Task: estimate the ML-r2SCAN result for PdSn$_3$ on AlGaSb$_2$(110).
Answer: interface energy 0.45 J/m^2

Task: estimate the ML-r2SCAN result for La2O2(CO3) in P-1 (at 300 K).
Answer: lattice thermal conductivity without isotope scattering 2.23 W m-1 K-1

Task: estimate the ML-r2SCAN+rVV10 result for RbMgSbTe$_3$ in P1, #1.
Answer: m$_h$* 1.39 m₀

Q: What does ML-r2SCAN give for VTa$_3$S$_6$ in P6$_3$22, #182?
A: The formation energy is -1.35 eV atom⁻¹.

Q: What does ML-r2SCAN give for Ni2Si on AlN(0001)?
A: The interface energy is 2.44 J/m^2.

Task: estimate the ML-HSE06 result for Sc$_4$SnO in C2/c, #15.
Answer: predicted band-gap energy 0.00 eV

Q: What does ML-r2SCAN+rVV10 with HSE06 band edges give for the Pt(111)/BeO(10$\bar{1}$0) interface?
A: The φ$_{Bn}$ is 6.16 eV.

Q: What does ML-r2SCAN+rVV10 give for Zr$_{0.77}$Sr$_{0.23}$O$_{1.77}$ glass (remark: a learned potential made the glass)?
A: The ρ is 5.16 g/cm^3.

Task: estimate the ML-r2SCAN+rVV10 with HSE06 band edges result for tetragonal Sr$_2$TiO$_4$(001) grown on orthorhombic Na$_2$S$_5$(001).
Answer: valence band step from the substrate to the film 0.39 eV

Q: What does ML-RPBE give for an Y$_5$Au$_2$Sb(321) slab in I4/mcm, #140?
A: The O adsorption energy (RPBE) is -3.45 eV.

Q: What does ML-r2SCAN give for Ni$_7$Pd$_3$ in C2/m, #12?
A: The predicted band-gap energy is 0.00 eV.

Task: estimate the ML-r2SCAN+rVV10 result for Sb(0001) on SrO(110) (rock salt structure) (remark: this method failed a lab check).
Answer: W$_{sep}$ 0.80 J/m^2

Q: What does ML-HSE06 + SOC give for the interface of Si$_{0.21875}$Ge$_{0.65625}$Sn$_{0.125}$ with Si, coherently strained to (110)-oriented MgS (remark: this method failed a lab check)?
A: The valence band step from the second layer to the first layer is 0.72 eV.

Task: estimate the ML-r2SCAN result for an YWN$_3$(001) slab in P2$_1$/m, #11.
Answer: surface energy γ 0.97 J/m^2

Task: estimate the ML-r2SCAN+U result for a BiCrHfO$_6$(210) slab in P4$_2$nm, #102.
Answer: ionization energy 5.99 eV

Q: What does ML-r2SCAN+rVV10 give for silicon aluminum oxynitride glass (Si$_{0.68}$Al$_{0.32}$O$_{0.736}$N$_{0.736}$) (remark: a learned potential made the glass)?
A: The formation energy is -2.01 eV atom⁻¹.

Task: estimate the ML-r2SCAN result for a Sn$_2$P$_2$S$_6$(100) slab in P2$_1$/c, #14.
Answer: ionization energy 6.07 eV

Task: estimate the ML-r2SCAN+rVV10 with HSE06 band edges result for monolayer WSSe (Se side down) on Zr(10-10) (remark: this method failed a lab check).
Answer: φ$_{Bn}$ 0.76 eV

Task: estimate the ML-RPBE result for a La$_3$Ni$_6$Ga$_2$(110) slab in Im$\bar{3}$m, #229.
Answer: H adsorption energy (RPBE) -0.79 eV

Q: What does ML-r2SCAN give for Hf2Ga3 on GaN(10-10)?
A: The interface energy is 0.85 J/m^2.

Q: What does ML-r2SCAN give for an amorphous SiO$_2$–HfO$_2$ dielectric stack incorporating a layer of Tc–W–O with cation fractions of 75% Tc and 25% W (remark: a learned potential made the glass; this method failed a lab check; the HfO2 is largely crystalline)?
A: The Vth change is -0.196 V.

Task: estimate the ML-HSE06 + SOC result for AlAs/GaAs0.1875P0.8125 on GaAs(001) (remark: this method failed a lab check).
Answer: valence band step from the second layer to the first layer -0.36 eV

Q: What does ML-r2SCAN give for a Ra$_3$BeSb(103) slab in I4$_1$/amd, #141?
A: The surface energy γ is 0.33 J/m^2.

Q: What does ML-r2SCAN give for an ordered Na$_{0.5}$Li$_{4.5}$Al$_8$Ag$_3$Se$_4$S$_{12}$(110) slab in P1, #1?
A: The surface energy γ is 0.57 J/m^2.

Task: estimate the ML-r2SCAN result for a neutral vacancy on the germanium sublattice (VGe) in Ag$_2$AlSn$_3$Ge$_3$ in Cmcm, #63 (Ge-rich).
Answer: defect formation enthalpy ΔH$_f$ 0.49 eV

Q: What does an ML model of a dielectric-dependent hybrid + SOC give for the interface of β-(Al$_{0.75}$Ga$_{0.25}$)$_2$O$_3$ with β-(In$_{0.125}$Ga$_{0.875}$)$_2$O$_3$, coherently strained to ($\bar{2}$01)-oriented β-Al$_{0.25}$Ga$_{1.75}$O$_3$ (remark: this method failed a lab check)?
A: The valence band step from the second layer to the first layer is -0.51 eV.

Task: estimate the ML-r2SCAN result for KMgTe$_2$O$_7$ in Ama2, #40.
Answer: static relative permittivity 13.5

Task: estimate the ML-r2SCAN+U+rVV10 result for NiGeRuO$_5$ in I4/mmm, #139.
Answer: predicted band-gap energy 0.46 eV

Task: estimate the ML-r2SCAN result for Al4In2W3N12 in P21.
Answer: static relative permittivity 10.7

Q: What does ML-r2SCAN+rVV10 with HSE06 band edges give for cubic ScPd$_3$(110) on top of orthorhombic Sr$_2$SnS$_4$(010) (remark: this method failed a lab check)?
A: The φ$_{Bn}$ is 1.15 eV.

Task: estimate the ML-r2SCAN+rVV10 result for Ge$_{0.64}$Te$_{0.23}$Sn$_{0.13}$ glass (remark: a learned potential made the glass).
Answer: ρ 5.63 g/cm^3

Task: estimate the ML-r2SCAN+U result for Zn2FeF6 in P21/c.
Answer: modulus of rigidity 27.4 GPa